thulium tungsten oxide Tm2W3O12 [Pbcn], tantalum replacing thulium
functional: ML-r2SCAN with HSE06 band edges
remark: further charges may be stable; 4f levels left out
(+/0) CTL above the VBM: 4.62 eV